All values below are estimates from a machine-learned model of what the named method would give, not calculations or measurements. Some random noise has been added.

Note on the CuAu(101)/TaC(001) (rock salt structure) stack with Cr at an areal density of 13.9 nm^-2 between the layers (remark: this method has passed no lab check, and failed one on pairs that react): interfacial work of separation with surrogate r2SCAN+rVV10 is 3.86 J/m².
Estimated relaxed work of separation (cost per unit area of detaching the film, with the impurity on the more favourable face) for the Hf(0001)/FeSi-type CoSi(001) interface after the addition of 11.5 atoms of C per square nanometre (remark: this method has passed no lab check, and failed one on pairs that react) (surrogate r2SCAN+rVV10): 1.99 J/m².
The relaxed interfacial work of separation that surrogate r2SCAN+rVV10 assigns to Ta(110) deposited over S impurities at 5.0e14 cm⁻² on C-ended Ti3AlC(111) (antiperovskite structure) (remark: this method has passed no lab check, and failed one on pairs that react) is 3.1 J/m2.
For a film of Ir(111) on GeO2(0001) (quartz structure) with 4.8 Cr atoms per square nanometre at the interface (remark: not checked against measurements), the surrogate r2SCAN work of separation is 0.7 J/m2.
Note on the Sn(100)/RuB2(210) (ruthenium diboride structure) junction incorporating an amount of H equivalent to 1/4 ML (remark: this method has passed no lab check, and failed one on pairs that react): relaxed separation work (lower of the values for leaving the impurity on the film or on the substrate) with surrogate r2SCAN+rVV10 is 1.5 J/m2.
The work of separation that surrogate r2SCAN+rVV10 assigns to W(110) deposited over 6.0e14 atoms/cm² of O on Co-ended CoSi(111) (FeSi structure) (remark: this method has passed no lab check, and failed one on pairs that react) is 2.26 J/m2.
With exchange and correlation described by surrogate r2SCAN, the impurity-modified work of separation for the Rh(111)/rhombohedral perovskite-type LaAlO3(10-14) stack with 11.5 H atoms per square nanometre between the layers (remark: not checked against measurements) is 0.61 J/m2.
With the surrogate r2SCAN+rVV10 functional, the relaxed separation work (lower of the values for leaving the impurity on the film or on the substrate) for the Re(0001)/MnP-type PdSi(011) interface with a sheet density of 8.9e14 O atoms per cm² (remark: this method has passed no lab check, and failed one on pairs that react) works out to 1.3 J/m².
What does surrogate r2SCAN+rVV10 give for the impurity-modified work of separation of the Re(0001)/CrB-type VB(111) boundary decorated with a sheet density of 1.3e15 Cl atoms per cm² (remark: this method has passed no lab check, and failed one on pairs that react)? 2.5 J/m².
If surrogate r2SCAN+rVV10 is used for Ni(111) bonded to N-ended ε-TaN-type TaN(11-21) with an amount of C equivalent to 0.45 ML in between (remark: this method has passed no lab check, and failed one on pairs that react), the resulting relaxed separation energy per unit area is about 2.7 J/m2.
The surrogate r2SCAN+rVV10 data give the relaxed adhesion energy (work per area to split the interface, minimized over which surface keeps the impurity) for the Bi(0001)/baddeleyite-type ZrO2(001) interface with 2/3 ML of H (remark: this method failed a lab check: a work of adhesion's change between two substrates) as about 0.5 J/m2.
What does surrogate r2SCAN+rVV10 give for the interfacial work of separation (both surfaces relaxed, impurity retained by the one that binds it more strongly) of Au(111)/tungsten carbide-type MoC(10-10) with 8.9 C atoms per square nanometre between film and substrate (remark: this method has passed no lab check, and failed one on pairs that react)? 0.34 J/m².
In the surrogate r2SCAN+rVV10 description of the NiAl(110)/α-MoB-type WB(112) interface with S at 1/3 monolayer coverage (remark: this method has passed no lab check, and failed one on pairs that react), the impurity-modified work of separation is about 1.1 J/m².
